Rough figures, taken from calculations and perturbed at random

{"compound": "monoclinic hafnia", "system": "complex of a substitutional zirconium impurity at the hafnium site and interstitial oxygen", "method": "approximate HSE06", "(0/-2) defect level above the top of the valence band [eV]": 2.7}
{"compound": "α-aluminum oxide", "space_group": "R-3c, #167", "system": "complex of a substitutional magnesium impurity at the aluminum site and a substitutional silicon impurity at the aluminum site", "method": "approximate HSE06", "binding energy for Mg_Al′ + Si_Al^• → (Mg_Al-Si_Al)^× (> 0 is attractive) [eV]": 0.73}
{"compound": "4H-SiC", "space_group": "P63mc", "system": "Ti on Si's site next to a vacancy of Si", "method": "approximate HSE06", "remark": "Ti_Si–v_Si can rearrange into a lower defect; v_Si can rearrange into a lower defect", "binding energy for Ti_Si^× + Va_Si′′ → (Ti_Si-Va_Si)′′ (> 0 is attractive) [eV]": 0.56}
{"compound": "diamond cubic silicon", "system": "complex of bismuth on a lattice site and carbon at an interstitial site", "method": "approximate HSE06", "binding energy for Bi_Si^• + C_i^× → (Bi_Si-C_i)^• (> 0 is attractive) [eV]": 0.48}
{"compound": "monoclinic gallium(III) oxide", "system": "substitutional lithium impurity at the gallium site", "method": "approximate HSE06", "(+1/0) defect level above the top of the valence band [eV]": 1.03}
{"compound": "monoclinic zirconium dioxide", "space_group": "P21/c, #14", "system": "complex of a substitutional lanthanum impurity at the zirconium site and a substitutional silicon impurity at the zirconium site", "method": "approximate HSE06", "binding energy for La_Zr′ + Si_Zr^× → (La_Zr-Si_Zr)′ (> 0 is attractive) [eV]": 0.89}
{"compound": "HfZrO4 (HZO)", "space_group": "Pc, #7", "system": "complex of a substitutional lanthanum impurity at the zirconium site and a substitutional tungsten impurity at the hafnium site, alloy in an ordered configuration", "method": "approximate HSE06", "binding energy for La_Zr^× + W_Hf^•• → (La_Zr-W_Hf)^•• (> 0 is attractive) [eV]": 0.85}